Estimates for ideal, clean interfaces

Calculations on tetragonal MoSi2(001) on top of tetragonal CrO2(100) with surrogate r2SCAN+rVV10 yield an interface separation energy of 2.8 J/m^2.

Calculations on hexagonal Nb3S4(11-20) on top of bcc Li(100) with surrogate r2SCAN+rVV10 yield an interface separation energy of 1.8 J/m^2.

Calculations on orthorhombic CoGe2(111) on top of cubic CdS(110) with surrogate r2SCAN+rVV10 (remark: this method failed a lab check: work of separation) yield an interface separation energy of 1.1 J/m^2.

Calculations on hexagonal Nb4AlC3(0001) on top of cubic Nb3Pt(100) with surrogate r2SCAN+rVV10 yield an interface separation energy of 5 J/m^2.